a Rh3Se8 contact on Si(111) was studied in ML-r2SCAN with HSE06 band edges (remark: this method failed a lab check), where its electron barrier height equals 0.35 eV.

Within ML-r2SCAN with HSE06 band edges, Se_N in MgAl2SiN4 in I-42m, tetragonal (remark: further charges may be stable) is found to have a (+/0) charge transition level above the VBM of 4.38 eV.

a-Hf–Y–O–N (24.2 at.% Hf, 13.6 at.% Y, 48.5 at.% O and 13.7 at.% N) was studied in ML-r2SCAN+rVV10 (remark: a learned potential made the glass), where its mass density (ρ) equals 8.07 g/cm³.

BeTi on amorphous HfO2 was studied in ML-r²SCAN (remark: a learned potential made the glass; this method failed a lab check), where its effective work function (EWF) equals 3.58 eV.